- tetragonal SrWO4(001)/tetragonal LaCuOSe(100) junction: ML-r2SCAN+rVV10 shortest distance across the interface 2.33 Å
- tetragonal Zn3P2(100)/hexagonal Ba4Ta2O9(10-12) junction: ML-r2SCAN+rVV10 shortest distance across the interface 1.93 Å
- monoclinic TaTe2(20-1)/hexagonal WC(10-10) junction: ML-r2SCAN+rVV10 shortest distance across the interface 2.66 Å
- η′-Cu6Sn5(110)/cubic CdTe(110) junction: ML-r2SCAN+rVV10 shortest distance across the interface 2.56 Å
- cubic PbSe(111)/MAX-phase Ti2AlN(0001) junction: ML-r2SCAN+rVV10 shortest distance across the interface 2.52 Å
- fcc Pt(110)/tetragonal SnO2(101) junction, fit 3: ML-r2SCAN+rVV10 shortest distance across the interface 1.97 Å
- cubic CaTe(100)/rhombohedral Bi2Te2Se(0001) junction: ML-r2SCAN+rVV10 shortest distance across the interface 3.60 Å
- hexagonal WC(10-11)/cubic GaAs(110) junction: ML-r2SCAN+rVV10 shortest distance across the interface 2.19 Å
- orthorhombic Ca2Sn(101)/rhombohedral CrCl3(0001) junction: ML-r2SCAN+rVV10 shortest distance across the interface 2.69 Å
- Fd-3m MgAl2O4(110) on P-6m2 MoP(10-11), fit 4: ML-r2SCAN+rVV10 shortest distance across the interface 2.04 Å
- α-Al(100)/rhombohedral BaTiF6(11-20) junction: ML-r2SCAN+rVV10 shortest distance across the interface 1.93 Å
- orthorhombic YSi(010)/orthorhombic LaYO3(001) junction: ML-r2SCAN+rVV10 shortest distance across the interface 2.16 Å